Calculated results with some random noise added

1. h-BN in P63/mmc, Al on B's site next to O on N's site: approximate hybrid DFT (HSE06) trap depth Ec − Et (0/-) 1.91 eV
2. baddeleyite-type HfO2, In–Sn defect pair (In_Hf–Sn_Hf): approximate hybrid DFT (HSE06) trap depth Ec − Et (0/-) 4.9 eV
3. beta-N4Si3, Mg–Ti defect pair (Mg_Si–Ti_Si): approximate hybrid DFT (HSE06) (remark: some electrons of Mg_Si–Ti_Si(-3) may be the host's own) trap depth Ec − Et (2-/3-) 0.33 eV
4. α-Al2O3, C–Cl defect pair (C_Al–Cl_O): approximate hybrid DFT (HSE06) (remark: C_Al–Cl_O(-2) can rearrange into a lower defect; C_Al–Cl_O(-2) has rearranged away from the named sites; C_Al–Cl_O(-3) has rearranged away from the named sites; C_Al–Cl_O can rearrange into a lower defect) trap depth Ec − Et (2-/3-) 1.98 eV
5. 4H-CSi in P6_3mc, Ge–C defect pair (Ge_Si–C_i): approximate hybrid DFT (HSE06) trap depth Ec − Et (-/2-) 0.01 eV
6. monoclinic O2Zr, Nb–Sr defect pair (Nb_Zr–Sr_Zr): approximate hybrid DFT (HSE06) trap depth Ec − Et (-/2-) 0.62 eV
7. cubic O3Sc2 in Ia-3, Sc vacancy (V_Sc): approximate hybrid DFT (HSE06) (remark: the host may rearrange around v_Sc(+1)) trap depth Ec − Et (+/0) 4.8 eV
8. diamond-cubic Ge, Ga–vacancy defect pair (Ga_Ge–V_Ge): approximate hybrid DFT (HSE06) trap depth Ec − Et (0/-) 0.6 eV
9. 2H-MoS2 in P63/mmc, Nb on Mo's site next to P on S's site: approximate hybrid DFT (HSE06) trap depth Ec − Et (0/-) 1.51 eV
10. rhombohedral perovskite AlLaO3, vacancy–vacancy defect pair (V_La–V_O): approximate hybrid DFT (HSE06) trap depth Ec − Et (2-/3-) 0.74 eV
11. HfO4Zr in Pc, N–Sc defect pair (N_O–Sc_Hf), ordered mixed crystal: approximate hybrid DFT (HSE06) (remark: the host may rearrange around N_O–Sc_Hf(+4)) trap depth Ec − Et (4+/3+) 4.47 eV
12. diamond (C), Al–N defect pair (Al_C–N_C): approximate hybrid DFT (HSE06) trap depth Ec − Et (0/-) 0.57 eV